{"compound": "Cu3Ti–a-HfSiO4 interface", "method": "ML-DFT-r2SCAN", "remark": "a learned potential made the glass; this method failed a lab check", "effective work function (EWF) [eV]": 4.12}
{"compound": "Pt3Ga on amorphous SiO2", "method": "ML-DFT-r2SCAN", "remark": "a learned potential made the glass; this method failed a lab check", "effective work function (EWF) [eV]": 4.86}
{"compound": "crystalline Ni3Ru–a-HfO2 interface", "method": "ML-DFT-r2SCAN", "remark": "a learned potential made the glass; this method failed a lab check", "effective work function (EWF) [eV]": 4.65}
{"compound": "AlSr on amorphous Al2O3", "method": "ML-DFT-r2SCAN", "remark": "a learned potential made the glass; this method failed a lab check", "effective work function (EWF) [eV]": 3.27}
{"compound": "crystalline IrRu on amorphous Al2O3 with 2 O/nm² between them", "method": "ML-DFT-r2SCAN", "remark": "a learned potential made the glass; this method failed a lab check", "effective work function (EWF) [eV]": 5.31}
{"compound": "crystalline Nb3Ru–a-ZrO2 interface", "method": "ML-DFT-r2SCAN", "remark": "a learned potential made the glass; this method failed a lab check", "effective work function (EWF) [eV]": 3.80}
{"compound": "Be3V–a-HfSiO4 interface", "method": "ML-DFT-r2SCAN", "remark": "a learned potential made the glass; this method failed a lab check", "effective work function (EWF) [eV]": 3.99}
{"compound": "crystalline Zr3Mg–a-HfSiO4 interface", "method": "ML-DFT-r2SCAN", "remark": "a learned potential made the glass; this method failed a lab check", "effective work function (EWF) [eV]": 3.84}
{"compound": "crystalline MoScN2–a-ZrO2 interface", "method": "ML-DFT-r2SCAN", "remark": "a learned potential made the glass; this method failed a lab check", "effective work function (EWF) [eV]": 3.66}
{"compound": "crystalline Ti3AlN4–a-ZrO2 interface", "method": "ML-DFT-r2SCAN", "remark": "a learned potential made the glass; this method failed a lab check", "effective work function (EWF) [eV]": 3.61}
{"compound": "crystalline Hf3NbC4–a-ZrO2 interface, with 4.5 interfacial O atoms per nm²", "method": "ML-DFT-r2SCAN", "remark": "a learned potential made the glass; this method failed a lab check", "effective work function (EWF) [eV]": 3.52}
{"compound": "crystalline W3RhC4 on amorphous ZrO2 with 2 O/nm² between them", "method": "ML-DFT-r2SCAN", "remark": "a learned potential made the glass; this method failed a lab check", "effective work function (EWF) [eV]": 4.77}
{"compound": "AgNi–a-HfSiO4 interface, with 4.5 interfacial O atoms per nm²", "method": "ML-DFT-r2SCAN", "remark": "a learned potential made the glass; this method failed a lab check", "effective work function (EWF) [eV]": 5.33}
{"compound": "AlPd on amorphous HfSiO4", "method": "ML-DFT-r2SCAN", "remark": "a learned potential made the glass; this method failed a lab check", "effective work function (EWF) [eV]": 4.28}
{"compound": "Au3Sn–a-HfSiO4 interface", "method": "ML-DFT-r2SCAN", "remark": "a learned potential made the glass; this method failed a lab check", "effective work function (EWF) [eV]": 4.68}
{"compound": "crystalline RuTi–a-ZrO2 interface", "method": "ML-DFT-r2SCAN", "remark": "a learned potential made the glass; this method failed a lab check", "effective work function (EWF) [eV]": 3.83}
{"compound": "PtTl–a-HfO2 interface, with 2 interfacial O atoms per nm²", "method": "ML-DFT-r2SCAN", "remark": "a learned potential made the glass; this method failed a lab check", "effective work function (EWF) [eV]": 4.90}
{"compound": "HfTl–a-ZrO2 interface, with 2 interfacial O atoms per nm²", "method": "ML-DFT-r2SCAN", "remark": "a learned potential made the glass; this method failed a lab check", "effective work function (EWF) [eV]": 3.63}
{"compound": "WPt–a-ZrO2 interface", "method": "ML-DFT-r2SCAN", "remark": "a learned potential made the glass; this method failed a lab check", "effective work function (EWF) [eV]": 4.43}
{"compound": "largely disordered LuOs–a-Al2O3 interface, with 4.5 interfacial O atoms per nm²", "method": "ML-DFT-r2SCAN", "remark": "a learned potential made the glass; this method failed a lab check", "effective work function (EWF) [eV]": 3.47}
{"compound": "AlSi3 on amorphous HfO2", "method": "ML-DFT-r2SCAN", "remark": "a learned potential made the glass; this method failed a lab check", "effective work function (EWF) [eV]": 3.48}
{"compound": "largely disordered La3Mo–a-HfSiO4 interface, with 7 interfacial O atoms per nm²", "method": "ML-DFT-r2SCAN", "remark": "a learned potential made the glass; this method failed a lab check", "effective work function (EWF) [eV]": 3.51}
{"compound": "BaCu–a-HfO2 interface", "method": "ML-DFT-r2SCAN", "remark": "a learned potential made the glass; this method failed a lab check", "effective work function (EWF) [eV]": 3.29}
{"compound": "crystalline Au3Mn–a-ZrO2 interface", "method": "ML-DFT-r2SCAN", "remark": "a learned potential made the glass; this method failed a lab check", "effective work function (EWF) [eV]": 4.69}
{"compound": "AlW on amorphous HfSiO4", "method": "ML-DFT-r2SCAN", "remark": "a learned potential made the glass; this method failed a lab check", "effective work function (EWF) [eV]": 3.99}
{"compound": "crystalline Bi–a-SiO2 interface", "method": "ML-DFT-r2SCAN", "remark": "a learned potential made the glass; this method failed a lab check", "effective work function (EWF) [eV]": 4.04}
{"compound": "Ga3Ru–a-Al2O3 interface", "method": "ML-DFT-r2SCAN", "remark": "a learned potential made the glass; this method failed a lab check", "effective work function (EWF) [eV]": 3.81}
{"compound": "crystalline Ta3MoN4 on amorphous HfO2 with 4.5 O/nm² between them", "method": "ML-DFT-r2SCAN", "remark": "a learned potential made the glass; this method failed a lab check", "effective work function (EWF) [eV]": 4.77}
{"compound": "Ir3Mg–a-HfSiO4 interface", "method": "ML-DFT-r2SCAN", "remark": "a learned potential made the glass; this method failed a lab check", "effective work function (EWF) [eV]": 4.13}
{"compound": "CaSc–a-HfO2 interface", "method": "ML-DFT-r2SCAN", "remark": "a learned potential made the glass; this method failed a lab check", "effective work function (EWF) [eV]": 3.24}
{"compound": "GaTa–a-Al2O3 interface", "method": "ML-DFT-r2SCAN", "remark": "a learned potential made the glass; this method failed a lab check", "effective work function (EWF) [eV]": 4.14}
{"compound": "crystalline MoAlPb2–a-Al2O3 interface", "method": "ML-DFT-r2SCAN", "remark": "a learned potential made the glass; this method failed a lab check", "effective work function (EWF) [eV]": 3.95}